These calculated values have been blurred a little, so none is exact

Q: What does approximate HSE06 give for the Si_As-Si_B pair in zinc-blende BAs?
A: The binding energy (positive if they attract) (Si_As(-1) + Si_B(+1) → Si_As–Si_B(0)) is 0.26 eV.

Q: What does approximate HSE06 give for a F_i interstitial beside substitutional P on the N sublattice in wurtzite GaN (P63mc) (remark: F_i can rearrange into a lower defect)?
A: The binding energy (attraction positive) for P_N(0) + F_i(+1) → P_N–F_i(+1) is 1.33 eV.

Q: What does approximate HSE06 give for Ta at a site normally held by Hf and one Sr atom in place of a host Hf atom side by side in monoclinic HfO2?
A: The complex binding energy for total charge -1 is 0.48 eV.

Task: estimate the approximate HSE06 result for a complex of a single O interstitial and C occupying one Al site at nearest-neighbour separation in α-Al2O3 (R-3c) (remark: some electrons of C_Al–O_i(-5) may be the host's own; C_Al–O_i(-5) may not be converged; the host may rearrange around C_Al(-3)).
Answer: binding energy of the complex formed via C_Al(-3) + O_i(-2) → C_Al–O_i(-5) -0.23 eV